Task: estimate the ML-r2SCAN+rVV10 result for a neutral vacancy on the S sublattice in rhombohedral Ni₂Zr₃S₆ (R3c) (S-rich).
Answer: ΔEf 3.64 eV

Q: What does ML-r2SCAN+rVV10 give for a neutral vacancy on the Cu sublattice in monoclinic KCu₃Te₂ (C2/m) (Cu-rich)?
A: The ΔEf is -0.44 eV.

Task: estimate the ML-DFT (r2SCAN) result for a neutral vacancy on the O sublattice in orthorhombic Zr₅Sb₃O (Pmmm) (O-rich).
Answer: ΔEf 5.13 eV

Q: What does ML-DFT (r2SCAN) give for a neutral V vacancy in V2Se3 (P21/m) (V-rich)?
A: The ΔEf is 2.77 eV.